Predictions of a model fitted to DFT for known or invented materials (not first-principles results).

When the aluminum rhodium uranium oxide AlRhUO6 in P4_2nm is calculated with ML-r2SCAN+U and HSE06, the ε_∞ is 5.6.

We ran ML-r2SCAN meta-GGA on the zinc aluminum hafnium nitride ZnAl2HfN4 in Pc and found that its ε_∞ is 5.2.

We ran ML-r2SCANh on CuC4ONH7Cl in C2/m and found that its ε_∞ is 2.6.

We ran ML-HSE06 hybrid DFT on the potassium gadolinium yttrium fluoride K2GdYF8 in P1 and found that its ε_∞ is 2.1.

We ran ML-r2SCAN meta-GGA on Rb2AgAsS4 in Fddd and found that its high-frequency dielectric constant ε_∞ (r2SCAN) is 4.0.

When BaMnSn2Se4 in Cmcm is calculated with ML-r2SCAN meta-GGA, the ε_∞ is 11.

We ran ML-HSE06 hybrid DFT on ZnNiCuF6 in Pca21 and found that its ε_∞ is 2.4.

When BiMoO4F in P2_1/c is calculated with ML-HSE06 hybrid DFT, the ε_∞ is 4.2.

When MgAl2GeO6 in C2/c is calculated with ML-r2SCAN meta-GGA, the high-frequency dielectric constant ε_∞ (r2SCAN) is 2.9.

When the barium nickel cobalt hydride BaNiCoH6 in C2/c is calculated with ML-HSE06 hybrid DFT, the ε_∞ is 5.7.

When the strontium zinc oxide SrZn2O3 in Pmn2_1 is calculated with ML-r2SCAN meta-GGA, the high-frequency dielectric constant ε_∞ (r2SCAN) is 3.9.

We ran ML-r2SCAN meta-GGA on SbI7 in P-42_1m and found that its high-frequency dielectric constant ε_∞ (r2SCAN) is 6.4.

When C24H32Br2N4O6 in P-1 is calculated with ML-r2SCAN meta-GGA, the ε_∞ is 2.8.

When BiSbS3 in C2/m is calculated with ML-r2SCAN and r2SCAN+rVV10, the ε_∞ is 11.

We ran ML-HSE06 hybrid DFT on the lithium manganese beryllium oxide Li5Mn3Be3O12 in P1 and found that its ε_∞ is 4.0.

We ran ML-r2SCAN+U and PBEsol+U on the gadolinium molybdenum oxide Gd5Mo4O16 in P1 and found that its ε_∞ is 6.3.

When the bismuth sulfide Bi2S3 in P-6c2 is calculated with ML-HSE06 hybrid DFT, the ε_∞ is 11.

When Na3Ag3As2 in R-3m is calculated with ML-HSE06 hybrid DFT, the ε_∞ is 11.

When the cesium arsenide CsAs in P2_1/c is calculated with ML-HSE06 hybrid DFT, the ε_∞ is 6.0.

When LaTlGa2Ag4S8 in I-4 is calculated with ML-r2SCANh, the ε_∞ is 6.8.

When YGa3S6 in R-3 is calculated with ML-r2SCAN and HSE06, the ε_∞ is 6.4.

We ran ML-r2SCAN meta-GGA on Li5BeAl3Fe3H22 in P21 and found that its high-frequency dielectric constant ε_∞ (r2SCAN) is 4.1.

We ran ML-r2SCANh on Li2Ta4O11 in C2/c and found that its ε_∞ is 4.4.

When Zn4As2Se in P2/m is calculated with ML-r2SCAN meta-GGA, the high-frequency dielectric constant ε_∞ (r2SCAN) is 12.